1. P-doped Ir at 450 K: ML-r²SCAN free energy of grain boundary segregation -1.8 eV
2. Ag2CdGeS2Se2 (C2), Ce on Ge's site: ML-HSE (remark: further charges may be stable) (+1/0) level relative to the valence band maximum 0.1 eV
3. InAlAs (In fraction 0.6875)/AlAsSb (Sb fraction 0.4375) heterostructure grown on InP(001): ML-HSE06+SOC (remark: this method failed a lab check) VBM of In0.6875Al0.3125As relative to AlAs0.5625Sb0.4375 -0.1 eV
4. GaN channel with an a-Si2Lu2O7 dielectric: ML-r²SCAN with hybrid band edges (remark: a learned potential made the glass; this method failed a lab check) electron tunneling barrier 2.8 eV
5. crystalline Ti3AlC4 on amorphous HfO2: ML-r²SCAN (remark: a learned potential made the glass; this method failed a lab check) effective work function 3.5 eV
6. PbF2(111) (fluorite structure)–Os(0001) interface: ML-r²SCAN+rVV10 (remark: this method failed a lab check) work of interfacial separation per unit area 0.9 J m⁻²
7. VTl2SbSe2S3 (P21/m), (011) facet: an ML model of the study of adsorption in HSE06 (starting from r²SCAN's structures) ΔE_S* (HSE06) 0.7 eV
8. ThHfH8 (Pmm2), 300 K: ML-r²SCAN+rVV10 lattice thermal conductivity without isotope scattering 14 W/m·K